Rough figures, taken from calculations and perturbed at random

## 2H-aluminum nitride, V_Al-Zn_Al pair
approximate HSE06 hybrid DFT results
remark: Zn_Al–v_Al can rearrange into a lower defect; v_Al can rearrange into a lower defect
complex binding energy for Zn_Al⁻ + V_Al⁰ → (Zn_Al-V_Al)⁻ (energy released on pairing): -0.14 eV

## β-silicon nitride, H_i-Si_N pair
approximate HSE06 hybrid DFT results
complex binding energy for Si_N⁺ + H_i⁺ → (Si_N-H_i)²⁺ (energy released on pairing): -0.7 eV